Estimates from a network trained on simulations for possibly hypothetical materials (not simulated directly)

We ran ML-HSE06 hybrid DFT on (C₄Li₆O₂Br₂)(C₂Li₂O₄)·2H₂O in P1̄ and found that its predicted E_gap is 5.5 eV.

When Rb2Na4Li3Ag3As4 in P2/m is calculated with ML-DD-RSH-CAM with spin-orbit coupling, the predicted E_gap is 1.3 eV.

When Ti₃Ir₅PdO₁₈ in P1̄ is calculated with ML-HSE06 hybrid DFT, the predicted E_gap is 0.1 eV.

We ran ML-HSE06 hybrid DFT on La₃WO₆(BO₃) in P6₃ and found that its predicted E_gap is 4.9 eV.

We ran ML-HSE06 hybrid DFT on K3RbLa4Ti12Bi12Sb8 in C2/m and found that its predicted E_gap is 0.0 eV.

We ran ML-HSE06 hybrid DFT on Cr₂WBr₄F₈ in P2₁ and found that its predicted E_gap is 2.0 eV.

We ran ML-HSE06 hybrid DFT on Te₂V₂O₁₁ in Pmma and found that its predicted E_gap is 2.8 eV.

When Sr₄MgCl₁₀ in R3̄m is calculated with ML-HSE06 hybrid DFT, the predicted E_gap is 6.5 eV.